Estimates, from a fitted model

Columns: ML-estimated band gap [electron-volts]; ML-estimated indentation hardness [GPa]; ML-estimated modulus of elasticity [GPa]; ML-estimated heat of formation [eV per atom]; ML-estimated ion-clamped dielectric constant
SbSCl = 2.27, 0.72, 31.6, -0.62, 7.5
LiSb(PS₃)₂ = 2.42, 1.51, 27.8, -0.52, 6.1
NSF = 4.11, 0.90, 13.3, -0.31, 3.0
Rb0.8K0.2Ta3Te2O12 = 3.94, 5.6, 110, -2.4, 4.2
Cr₀.₈Fe₀.₂Si₂ = 0.34, 10.7, 336, -0.27, 26
Na₀.₃Tl₁.₇Hg₃S₄ = 1.93, 0.67, 28.7, -0.33, 7.4
Sr₀.₉₅Ca₀.₀₅CrO₄ = 2.46, 3.35, 70, -2.5, 3.7
Li₂La₂Pd₃O₁₀ = 1.54, 7.5, 151, -1.8, 6.6
As₀.₉₇P₀.₀₃F₅ = 7.53, 1.18, 13.4, -2.2, 1.8
K₈GeP₄ = 1.15, 1.60, 23.3, -0.52, 5.4
BaRb2S4Sn (I-42d) = 3.28, 1.29, 29.5, -1.4, 4.1
Ce4Eu2GeS10 = 1.87, 3.18, 79, -2.2, 6.2
CsZn₀.₄₁W₁.₅₉O₆ = 3.68, 4.81, 77, -2.3, 3.8
Y₃BiS₆ = 1.60, 2.99, 80, -1.8, 7.8
Cs2SnCl5.73Br0.27 = 4.39, 0.70, 13.6, -1.8, 2.8
In₄Se₃S₄ = 1.85, 1.42, 44.5, -0.61, 7.3
TbB₆₆ = 0.86, 32.1, 391, -0.13, 9
Sr₃N₂ (Ia3̄) = 1.02, 3.34, 68, -0.69, 5.7
Er₂SiSe₅ = 1.78, 3.27, 71, -1.5, 7.4
Rb₂NaVS₄ = 2.18, 1.21, 20.3, -1.3, 4.0
Ga₁.₆₅Cu₀.₁₃S₂.₈₇ = 2.63, 3.36, 61, -0.9, 5.4
PrDyS₃ = 2.24, 3.12, 93, -2.4, 7.0
Sr0.31Ba1.69B6H4O13 (P21) = 6.18, 4.41, 65, -2.5, 2.7
Rb₂Li₄Be₂O₅ = 5.42, 3.85, 77, -2.3, 2.6